Values estimated by a neural network for real and hypothetical materials (not simulated directly)

We ran ML-r2SCAN+rVV10 on amorphous Zr48Si30Al18La4 oxide (remark: a learned potential made the glass) and found that its Young's modulus is 108 GPa.
We ran ML-r2SCAN+rVV10 on amorphous Zr71Co29 oxide (remark: a learned potential made the glass) and found that its Young's modulus is 131 GPa.